CaSrZrNbO$_{6}$ (F-43m) | ML-r²SCAN | bulk modulus B 177 GPa
CaTaAl2GaCu2 (Pmm2) | ML-r²SCAN | bulk modulus B 100 GPa
Gd$_{4}$PdGa$_{12}$ (Im-3m) | ML-r²SCAN | bulk modulus B 85 GPa
TlCr$_{3}$Se$_{5}$ (C2/m) | ML-r²SCAN | bulk modulus B 49.7 GPa